ML-r²SCAN predicts that Mo3Re on top of a-HfO2, interfacial oxygen 4.5 nm⁻² (remark: a learned potential made the glass; this method failed a lab check) has an effective work function of the metal on the dielectric of 4.29 eV.

ML-r²SCAN predicts that Ni4Ga3Sn2(001) in I4/mmm has a work function of 4.56 eV.

ML-r²SCAN with HSE06 band edges predicts that a K-for-Ba substitution in Ba2Zr7O16 in R-3 (at the allowed chemical potentials that minimize its formation energy) (remark: further charges may be stable) has a defect formation energy with EF halfway between the VBM and CBM of -0.54 eV.

ML-r²SCAN with HSE06 band edges predicts that a Sc-for-Zn substitution in Ba5ZnO6 in C2/m (remark: further charges may be stable) has a (+/0) donor level above the valence band of 3.31 eV.

ML-r²SCAN+rVV10 gives a-Ga–B–C (25 at.% Ga, 12 at.% B and 63 at.% C, mass density 2.629 g cm⁻³) (remark: a learned potential made the glass) a ΔEf of 0.43 eV/atom.

ML-r²SCAN predicts that HfTa9GaPt5 in Cmmm has a formation energy per atom of -0.54 eV/atom.

ML-r²SCAN+rVV10 gives the B-terminated MoB2(0001) (rhombohedral MoB2 type)/Os(0001) interface (remark: this method failed a lab check) a work of separation of 4.51 J m-2.

ML-r²SCAN predicts that NaMg3GaAu7 in Cmc2_1 has a formation energy per atom of -0.43 eV/atom.

ML-r²SCAN predicts that Ca2AgLiN in P4/mmm has an estimated electronic band gap of 0.00 eV.

an ML model of a dielectric-dependent hybrid+SOC gives a CaTiO3/AgTaO3 heterostructure, pseudomorphic on CaHf0.75Ti0.25O3(001) (remark: this method failed a lab check) a conduction band offset (AgTaO3 relative to CaTiO3) of 0.03 eV.

ML-HSE06+SOC predicts that an In0.6875Al0.3125As0.6875Sb0.3125/AlSb heterostructure, pseudomorphic on InAs(001) (remark: this method failed a lab check) has a valence band offset (In0.6875Al0.3125As0.6875Sb0.3125 relative to AlSb) of -0.07 eV.

ML-r²SCAN gives ScIr3Sn2(10-10) in P-6m2 a work function of 4.38 eV.